Estimates from a network trained on simulations for known or invented materials (not first-principles results)

With ML-r²SCAN+rVV10, we obtain for the ZrSnS3 (1 1 2) surface (Pnma) an ionization potential (IP) of 5.7 eV.
With ML-r²SCAN+rVV10, we obtain for the ZnInAsTe (11-20) surface (R3m) an ionization potential (IP) of 5.3 eV.
Calculations on the SrSi2O5 (0 0 1) surface (Cmce) with ML-DFT-r2SCAN yield an ionization potential (IP) of 5.1 eV.
Calculations on the FrAl5Pt2S12 (1 1 0) surface (Cmc21) with ML-DFT-r2SCAN yield an ionization potential (IP) of 5.2 eV.
With ML-DFT-r2SCAN, we obtain for the ZnWO4 (1 0 0) surface (P2/c) an ionization potential (IP) of 7.1 eV.
With ML-DFT-r2SCAN, we obtain for the Ba6Tm8Ga12O35 (01-18) surface (R32) (remark: 4f levels left out) an ionization potential (IP) of 4.6 eV.
With ML-DFT-r2SCAN, we obtain for the Li2Mg2O3 (1 0 -2) surface (P21/c) an ionization potential (IP) of 4.5 eV.
Calculations on the (001) surface of Cu2CdGeSe4 (I-42m) with ML-r²SCAN+rVV10 yield an ionization potential (IP) of 5.0 eV.
Calculations on the Li2HoYS4 (3 1 -1) surface (P2/m) with ML-r²SCAN+rVV10 (remark: 4f levels left out) yield an ionization potential (IP) of 5.5 eV.
Calculations on the (100) surface of W2O5I2 (C2/c) with ML-r²SCAN+D4 yield an ionization potential (IP) of 5.8 eV.
Calculations on the Ba2Pd3O8 (1 0 0) surface (C2/m) with ML-r²SCAN+rVV10 yield an ionization potential (IP) of 2.1 eV.
Calculations on the TmAgSe2 (1 0 0) surface (P212121) with ML-r²SCAN+D4 (remark: 4f levels left out) yield an ionization potential (IP) of 5.8 eV.
With ML-r²SCAN+rVV10, we obtain for the HgGa2Cl8 (1 0 -2) surface (P21/c) an ionization potential (IP) of 8.2 eV.
With ML-DFT-r2SCAN, we obtain for the Mg2PtO4 (0 1 0) surface (Cmmm) an ionization potential (IP) of 5.8 eV.
With ML-DFT-r2SCAN, we obtain for the (103) surface of NaLuCr2O8 (I-4m2) an ionization potential (IP) of 7.5 eV.
Calculations on the (0001) surface of HfPb2S6 (P-31m) with ML-r²SCAN+rVV10 yield an ionization potential (IP) of 6.9 eV.